Throughout this document, values are a machine-learned model's estimates of what the named functional would produce, not calculations or measurements. Some random noise has been added.

The value we adopt for the ML-estimated r2SCAN dopant segregation energy (positive if the dopant prefers the semiconductor interior to every interface site) of C at a site normally held by Ge at an interface site in the Y5Si3/Ge(001) stack (remark: an idealized interface) is -1.4 eV.
Checked the ML-estimated r2SCAN solute segregation energy (energy with the dopant at its preferred interface site less that with it in the semiconductor) for an extra Ti atom between lattice sites where Hf5Ge3 meets Si(110) (remark: an idealized interface) and got -2.02 eV.
Density functional theory with ML-estimated r2SCAN puts the energy of segregation (dopant at the optimal interface site minus dopant in the semiconductor) for the amorphous SiO1.22N0.52/Si(001) interface with the Te_Si substitutional defect (remark: an idealized interface; a learned potential made the glass) at -0.7 eV.
Our ML-estimated r2SCAN estimate of the segregation energy for the Pt interstitial at the boundary between Si(001) and a film of amorphous Al2Mg2O5 (remark: an idealized interface; a learned potential made the glass) is about -1.43 eV.
The short answer is that the ML-estimated r2SCAN segregation energy (dopant energy at the best interface site minus that inside the semiconductor) for the Sr (fcc)/Si(111) interface with an extra O atom between lattice sites (remark: an idealized interface) is about -1.3 eV.
Note that the ML-estimated r2SCAN best-site segregation energy (interface minus semiconductor interior) for the Pt2Si/SiGe(110) interface with an extra Fe atom between lattice sites (remark: an idealized interface) is -2.40 eV.
With exchange and correlation described by ML-estimated r2SCAN, the bulk-to-interface transfer energy (dopant energy at the best interface site minus that in the semiconductor) for the C_i defect at the interface of Ti on Ge(110) (remark: an idealized interface) is -5.30 eV.
Note that the ML-estimated r2SCAN bulk-to-interface segregation energy for Bi on a host lattice site at an interface site in the Ni3Si (Cu3Au type)/SiGe(001) stack (remark: an idealized interface) is about -1.0 eV.
In the case of one Te atom in place of a host Si atom at the buried interface of amorphous Dy0.9Si0.1O1.55-covered SiGe(001) (remark: an idealized interface; a learned potential made the glass), the interface segregation energy (referenced to the dopant inside the semiconductor, negative if the best interface site attracts it) from ML-estimated r2SCAN is about -0.7 eV.
Note that the ML-estimated r2SCAN segregation energy (final minus initial energy as the dopant leaves the semiconductor interior for the best interface site) for the Ni2Ge/Ge(001) heterointerface hosting As on the Ge sublattice (remark: an idealized interface) is -0.85 eV.
For ScGe (CrB type) on Ge(111) with substitutional C at the interface (remark: an idealized interface), the solute segregation energy (energy with the dopant at its preferred interface site less that with it in the semiconductor) at the ML-estimated r2SCAN level of theory is about -0.5 eV.
The ML-estimated r2SCAN prediction for the interfacial dopant segregation energy of the O interstitial located at the Ge(111)/Nb boundary (remark: an idealized interface) is -1.6 eV.
What does ML-estimated r2SCAN give for the segregation energy (best interface site versus semiconductor bulk, negative values favour pile-up) of N substituting for Si placed at the Pd2Ge (Fe2P type)-on-SiGe(001) interface (remark: an idealized interface)? about -1.3 eV.
For the segregation energy (minimum dopant energy over interface sites minus its energy within the semiconductor) for Cl at an interstitial site at the interface of TaGe2 (CrSi2 type) on Si(001) (remark: an idealized interface), the ML-estimated r2SCAN value is -1.77 eV.
In the ML-estimated r2SCAN description of a single Mn interstitial in the interfacial region of amorphous Ta0.9Nb0.1O2.5/Si(001) (remark: an idealized interface; a learned potential made the glass), the dopant segregation energy (best interface site relative to the semiconductor interior, negative if the interface is preferred) is 0.09 eV.
